Q: What does ML-r2SCAN give for crystalline Mo3AlC4/ZrO2 (remark: a learned potential made the glass; this method failed a lab check)?
A: The effective work function of the metal on the dielectric is 3.9 eV.

Task: estimate the ML-r2SCAN result for Lu3Sb2Si in Immm.
Answer: ħω_p (r²SCAN) 3.6 eV